Surrogate-model predictions

cubic BN in F-43m, interstitial Li atom neighboring an interstitial O atom by estimated HSE06 -> binding energy (positive if they attract) (Li_i(+1) + O_i(0) → Li_i–O_i(+1)) 0.91 eV
wurtzite ZnO in P63mc, C on O's site next to Ga on Zn's site by ML-HSE06 -> binding energy (positive if they attract) (between neutral defects) 1.5 eV
monoclinic HfO2 in P21/c, Cu on Hf's site next to a vacancy of O by ML-estimated HSE06 -> binding energy (positive if they attract) (Cu_Hf(0) + v_O(+2) → Cu_Hf–v_O(+2)) 1.24 eV
rutile TiO2 in P42/mnm, vacancy of Ti next to a vacancy of Ti by estimated HSE06 -> binding energy (positive if they attract) (v_Ti(-4) + v_Ti(-4) → v_Ti–v_Ti(-8)) -0.81 eV
beta-Ga2O3 in C2/m, P replacing Ga neighboring Ti replacing Ga by ML-estimated HSE06 -> binding energy (positive if they attract) (P_Ga(+2) + Ti_Ga(0) → P_Ga–Ti_Ga(+2)) 0.1 eV
cubic AlAs, As-on-Al antisite neighboring Cl replacing As by ML-HSE06 -> binding energy (positive if they attract) (Fermi level at the conduction band's bottom) 1.59 eV
cubic AsGa, Ti replacing Ga neighboring Zr replacing Ga by ML-estimated HSE06 -> binding energy (positive if they attract) (Ti_Ga(+1) + Zr_Ga(+1) → Ti_Ga–Zr_Ga(+2)) -0.23 eV
rhombohedral perovskite AlLaO3, Fe replacing Al neighboring P replacing La by surrogate HSE06 -> binding energy (positive if they attract) (Fe_Al(+2) + P_La(+2) → Fe_Al–P_La(+4)) -0.06 eV
zinc-blende SiGe in F-43m, Mn on Ge's site next to vanadium (V, which isn't a vacancy) on Si's site, an ordered alloy by ML-estimated HSE06 -> binding energy (positive if they attract) (Mn_Ge(+1) + vanadium_Si(0) → Mn_Ge–vanadium_Si(+1)) 0.51 eV
alpha-quartz SiO2 in P3221, vacancy of O next to interstitial Na by estimated HSE06 -> binding energy (positive if they attract) (v_O(+2) + Na_i(+1) → v_O–Na_i(+3)) -1.63 eV
α-Al2O3, interstitial C atom neighboring an interstitial Cu atom by surrogate HSE06 -> binding energy (positive if they attract) (C_i(-2) + Cu_i(-1) → C_i–Cu_i(-3)) 0.97 eV
bixbyite In2O3 in Ia-3, Mg on In's site next to interstitial Fe by surrogate HSE06 -> binding energy (positive if they attract) (Fermi level at the host's own trapped hole's level) 1.02 eV